Estimates, from a fitted model

Columns: ML-estimated lattice thermal conductivity [W/(m K)]; ML-estimated thermal conductivity λ [W m⁻¹ K⁻¹]; ML-estimated bulk modulus [gigapascals]
K4H4Co = 1.96, 2.22, 13.3
HfCo0.9Rh0.1Sb = 8.9, 8.9, 145
Ce0.8827Pr0.0273Fe4Sb11.97 = 1.50, 1.91, 89
Li0.82Ag0.18AlSe2 = 2.17, 1.68, 40.4
Ba0.92Fe3.5Ru0.5Sb12.04 = 1.70, 1.58, 91
ZnSbSeO = 1.71, 1.69, 42.8
Pb0.8Ge0.2S = 0.59, 0.62, 34.3
LiSc0.69In0.31Te2 = 1.01, 0.99, 33.0
BaCu2As1.92P0.08 = 2.03, 10.5, 59
Ba2NiSe4 = 0.98, 0.91, 41.3
potassium tetrasulfide (KS2) = 0.97, 1.28, 16.0
EuZn2Bi2 = 1.92, 2.30, 40.3
YbAu3.65Al8Si1.35 (space group P4/mmm, tetragonal) = 2.91, 22.3, 108
NiSb6Os = 2.62, 3.24, 91
Nb5PdSb3 (space group P6_3/mcm, hexagonal) = 3.86, 6.9, 155
Ta0.648Nb0.162CoSb = 2.88, 3.44, 150
Ag0.01Bi2S2.92Se0.08 = 0.84, 0.75, 37.1
MnAg2GeTe4 = 0.66, 0.75, 39.5
La5InB2 = 2.78, 5.6, 47.9
Lu2Re3H2S3O5 = 3.89, 2.83, 116
CuIn0.24Al0.76Te2 (space group I-42d, tetragonal) = 4.09, 2.81, 50
Ta2PdS7 = 8.4, 10.5, 44.9
BaAg2Te2 = 0.498, 0.465, 39.2
BaGe2Pd2 = 2.47, 13.0, 62
Ba2SrBi2 = 1.00, 1.08, 25.2
NbFeP = 21.7, 11.5, 226
SmNi2N2 = 7.6, 16.7, 163
SrMg2Sb1.7Bi0.3 = 3.96, 3.63, 39.1
Al0.2CuIn0.8Te2 = 3.63, 2.63, 44.7
PbSe0.26S0.74 = 1.48, 1.51, 53
CeMg3P3 (space group P6_3/mmc, hexagonal) = 3.92, 3.16, 61
NaDySnS4 (space group Pnnm) = 1.77, 1.36, 38.0